Machine-learning estimates, not calculations

Pm-3m TbHg(110) on Cmcm SrSn(010)
functional: estimated r2SCAN+rVV10
interfacial work of separation: 1.12 J m⁻²

Nb2B3(010)/Mo3Si(110) interface
functional: estimated r2SCAN+rVV10
interfacial work of separation: 4.73 J m⁻²

Ag(100)/YCuS2(100) interface
functional: estimated r2SCAN+rVV10
remark: this method failed a lab check: work of separation
interfacial work of separation: 0.88 J m⁻²

tetragonal YSi2(001)/ErSb(100) interface
functional: estimated r2SCAN+rVV10
interfacial work of separation: 1.11 J m⁻²

MgI2(0001)/cubic CdSe(110) interface
functional: estimated r2SCAN+rVV10
interfacial work of separation: 0.16 J m⁻²

Pm-3m HfRu(100) on I4/mmm Ca4As2O(001)
functional: estimated r2SCAN+rVV10
remark: this method failed a lab check: work of separation
interfacial work of separation: 2.21 J m⁻²

MoP(0001)/SrAs(10-10) interface
functional: estimated r2SCAN+rVV10
remark: this method failed a lab check: work of separation
interfacial work of separation: 2.51 J m⁻²

Pmc21 InGaN2(100) [wurtzite (11-20)] on R-3m B6As(01-12)
functional: estimated r2SCAN+rVV10
interfacial work of separation: 3.31 J m⁻²

Rb2S(110)/MgF2(100) interface
functional: estimated r2SCAN+rVV10
interfacial work of separation: 0.57 J m⁻²

Mg(0001)/caesium chloride-type RuSi(110) interface
functional: estimated r2SCAN+rVV10
remark: this method has passed no lab check, and failed one on pairs that react
interfacial work of separation: 2.26 J m⁻²

Pnma PtGe(001) on R-3m CuAlO2(01-12)
functional: estimated r2SCAN+rVV10
remark: this method failed a lab check: work of separation
interfacial work of separation: 0.87 J m⁻²

Pd(001)/rock salt-type TiC(110) interface
functional: estimated r2SCAN+rVV10
remark: this method has passed no lab check, and failed one on pairs that react
interfacial work of separation: 4.34 J m⁻²

Pd2B(010)/Bi2MgO6(100) interface
functional: estimated r2SCAN+rVV10
remark: this method failed a lab check: work of separation
interfacial work of separation: 4.47 J m⁻²

CrB(010)/Pt2Ge(10-11) interface
functional: estimated r2SCAN+rVV10
interfacial work of separation: 3.91 J m⁻²

Be(0001) on MgGa2O4(001) (spinel structure)
functional: estimated r2SCAN+rVV10
remark: this method failed a lab check: a work of adhesion's change between two substrates
interfacial work of separation: 0.64 J m⁻²

Pt2B(0001)/LiC(112) interface
functional: estimated r2SCAN+rVV10
remark: this method failed a lab check: work of separation
interfacial work of separation: 1.99 J m⁻²

Hf(0001)/CuAl2(110) interface
functional: estimated r2SCAN+rVV10
interfacial work of separation: 3.51 J m⁻²

Im-3m K(100) on P63/mmc Be(0001)
functional: estimated r2SCAN+rVV10
interfacial work of separation: 0.93 J m⁻²

Co2FeAl(100)/rhombohedral MoS2(0001) interface
functional: estimated r2SCAN+rVV10
remark: this method failed a lab check: work of separation
interfacial work of separation: 1.97 J m⁻²

Cr(110)/B-terminated aluminium diboride-type HfB2(0001) interface
functional: estimated r2SCAN+rVV10
remark: this method has passed no lab check, and failed one on pairs that react
interfacial work of separation: 5.57 J m⁻²

Y3TaO7(100)/SrN2O6(110) interface
functional: estimated r2SCAN+rVV10
interfacial work of separation: 1.02 J m⁻²

MgO2H2(0001)/LiBr(100) interface
functional: estimated r2SCAN+rVV10
interfacial work of separation: 0.26 J m⁻²

AlGa3N4(010) [wurtzite (11-20)]/WO3(001) interface
functional: estimated r2SCAN+rVV10
interfacial work of separation: 0.94 J m⁻²

Fm-3m CoSi2(111) on Pm-3m TiRu(111)
functional: estimated r2SCAN+rVV10
interfacial work of separation: 4.17 J m⁻²

GaAs(110)/Zr2N2S(0001) interface
functional: estimated r2SCAN+rVV10
interfacial work of separation: 0.57 J m⁻²

ZnWO4(010)/AlTaO4(010) interface
functional: estimated r2SCAN+rVV10
interfacial work of separation: 1.6 J m⁻²

Fm-3m KF(100) on Fm-3m Rb2PbCl6(111)
functional: estimated r2SCAN+rVV10
interfacial work of separation: 0.26 J m⁻²

Cu(111)/C49-type HfSi2(101) interface
functional: estimated r2SCAN+rVV10
remark: this method has passed no lab check, and failed one on pairs that react
interfacial work of separation: 2.95 J m⁻²

Zr(0001)/RbAgO(110) interface
functional: estimated r2SCAN+rVV10
remark: this method failed a lab check: work of separation
interfacial work of separation: 3.03 J m⁻²

Sb2TeSe2(0001)/Ba2ZnSb2(110) interface
functional: estimated r2SCAN+rVV10
interfacial work of separation: 0.39 J m⁻²

Pt2Si(100)/Ca2AsI(10-14) interface
functional: estimated r2SCAN+rVV10
remark: this method failed a lab check: work of separation
interfacial work of separation: 1.33 J m⁻²

Bi2Te2Se(0001)/BaCu2Se2(101) interface
functional: estimated r2SCAN+rVV10
interfacial work of separation: 0.37 J m⁻²